Machine-learning estimates for possibly hypothetical materials

Crystal, Space group, Theory, Result
ScTi₃Sb₂P₂, "P3m1, no. 156", ML-r2SCAN, Debye characteristic temperature 430 K
LaAlTeO6, C2, ML-r²SCAN+U and HSE06, birefringence magnitude 0.047
PtIr₃Ca₂, "P6₃/mmc, no. 194", ML-r2SCAN, C44 61.2 GPa
Cd₂Lu, "P6/mmm, no. 191", ML-r2SCAN, mean imaginary dielectric constant ε₂ due to interband transitions at wavelengths of 800 to 2500 nm 17.5
In₅Au₂Y₄, "P2/m, no. 10", ML-r2SCAN, B/G 2.06
Pt₆Sm₂P₃, "I4₁/amd, no. 141", ML-r2SCAN, minimum unscreened plasma frequency 1.89 eV
hexagonal CuScO₂ (10-10)/cubic CdTe (110) junction, -, ML-r²SCAN+rVV10, interface dipole Δ -0.27 eV
MoScO₃, "C2/c, no. 15", ML-r²SCAN+U, C44 72.3 GPa